## amorphous SiO2/Ir3V interface
ML-DFT (r2SCAN) results
remark: a learned potential made the glass; this method failed a lab check
gate electrode EWF: 4.67 eV